Machine-learning estimates for materials that may not exist (not simulated directly)

- Ba3Rh on amorphous ZrO2: ML-r2SCAN meta-GGA (remark: a learned potential made the glass) unrelaxed work of separation 2.61 J/m²